Estimates, from a fitted model

ML-estimated band gap [electron volts]
As0.9Bi0.1F5 = 5.48
Li2.52K0.48N (P6/mmm) = 1.88
Tl3Nb2HSe11 = 1.31
Ca4O3 (calcium oxide) = 1.64
GaP0.1N0.9 = 2.87
SnCuRbSbSe5 = 1.20
RbDyBaSe3 (rubidium dysprosium barium selenide) = 2.89
I0.27Cr0.73F3 (P-1) = 2.87
Al0.5In0.5N (aluminum indium nitride) = 2.86
NiH2MoO5 = 2.88
ZnGeTe2 = 0.93
BeHfN2 = 2.74
Ba2MgMoS6 (barium magnesium molybdenum sulfide) (Fm-3m, cubic) = 1.13
GaRb3B4O9 = 5.02
Hg6Te4ZnI6 = 1.96
CuBr1.6Cl0.4 = 1.69
Co4O3 = 1.75
Cd0.3Ga0.8Sb0.7Te0.2 = 0.72
Mo2CrLa4BrO13 = 1.94
Ca0.98La0.02Br2 (calcium lanthanum bromide) = 6.53
Cu2NF = 1.70
LiCaGe3H15 = 4.61
Al2Mo3O12 = 3.96
Tl3In(PO4)2 = 3.69
Na0.4Ag0.6AlSi2O6 (C2/c) = 5.47
TiV2O7 = 2.35
CdH0.5F0.5Cl = 3.76
YbOBr0.8Cl0.2 = 3.40
Fe0.17Zr0.4Hf0.6Se2 (iron zirconium hafnium selenide) = 0.49
Zn0.7Hg0.3Te = 1.15
Hg3.96Mg0.04ZnGa2Te8 (F-43m, cubic) = 0.79
Lu0.29Yb0.71VO4 (lutetium ytterbium vanadium oxide) (I4_1/amd, tetragonal) = 3.68